# Predictions of a model fitted to DFT for materials that may not exist (not first-principles results)

an ML model of a dielectric-dependent hybrid + spin-orbit coupling run on β-(InxGa1−x)2O3 (x = 0.125)/β-(InxGa1−x)2O3 (x = 0.25) heterojunction, coherently strained to (−201)-oriented β-AlGaO3 (remark: this method failed a lab check) finished: electron barrier from the first layer into the second = -0.2 eV
an ML model of a dielectric-dependent hybrid + spin-orbit coupling run on KNbO3/KTaxNb1−xO3 (x = 0.25) heterojunction, coherently strained to (001)-oriented SrTiO3 (remark: this method failed a lab check) finished: electron barrier from the first layer into the second = 0.1 eV
an ML model of a dielectric-dependent hybrid + spin-orbit coupling run on Ba0.5Pb0.5Hf0.5Sn0.5O3/Ba0.5Pb0.5Zr0.75Ge0.25O3 heterojunction, coherently strained to (001)-oriented BaHf0.25Ti0.75O3 (remark: this method failed a lab check) finished: electron barrier from the first layer into the second = 0.3 eV
an ML model of a dielectric-dependent hybrid + spin-orbit coupling run on β-AlGaO3/β-(AlxGa1−x)2O3 (x = 0.75) heterojunction, coherently strained to (010)-oriented β-Ga2O3 (remark: this method failed a lab check) finished: electron barrier from the first layer into the second = 0.4 eV
an ML model of a dielectric-dependent hybrid + spin-orbit coupling run on Ba0.5Sr0.5TiO3/Ca0.5Pb0.5SnO3 on LaAl0.5Ga0.5O3(001) (remark: this method failed a lab check) finished: electron barrier from the first layer into the second = 0.9 eV
an ML model of a dielectric-dependent hybrid + spin-orbit coupling run on BaxPb1−xZrO3 (x = 0.5)/BaxPb1−xTiO3 (x = 0.5) heterojunction, coherently strained to (001)-oriented NaTaO3 (remark: this method failed a lab check) finished: electron barrier from the first layer into the second = -1.2 eV
an ML model of a dielectric-dependent hybrid + spin-orbit coupling run on BaZrxTi1−xO3 (x = 0.75)/PbZrxSn1−xO3 (x = 0.5) heterojunction, coherently strained to (001)-oriented Ba0.5Sr0.5HfO3 (remark: this method failed a lab check) finished: electron barrier from the first layer into the second = -0.1 eV
an ML model of a dielectric-dependent hybrid + spin-orbit coupling run on NaTaO3/BaxSr1−xTiO3 (x = 0.5) heterojunction, coherently strained to (001)-oriented BiYO3 (remark: this method failed a lab check) finished: electron barrier from the first layer into the second = -0.5 eV
an ML model of a dielectric-dependent hybrid + spin-orbit coupling run on BiScxIn1−xO3 (x = 0.5)/Ba0.5Sr0.5Zr0.75Sn0.25O3 heterojunction, coherently strained to (001)-oriented Sr0.5Pb0.5SnO3 (remark: this method failed a lab check) finished: electron barrier from the first layer into the second = 1.2 eV
an ML model of a dielectric-dependent hybrid + spin-orbit coupling run on β-AlGaO3/β-Al0.25In0.25Ga1.5O3 heterojunction, coherently strained to (001)-oriented β-Al0.5Ga1.5O3 (remark: this method failed a lab check) finished: electron barrier from the first layer into the second = -1.0 eV
an ML model of a dielectric-dependent hybrid + spin-orbit coupling run on YInO3/BiScO3 heterojunction, coherently strained to (001)-oriented SrTiO3 (remark: this method failed a lab check) finished: electron barrier from the first layer into the second = -0.7 eV
an ML model of a dielectric-dependent hybrid + spin-orbit coupling run on β-Al0.25Ga1.75O3/β-Al1.25In0.25Ga0.5O3 on β-Al0.75Ga1.25O3(001) (remark: this method failed a lab check) finished: electron barrier from the first layer into the second = 0.4 eV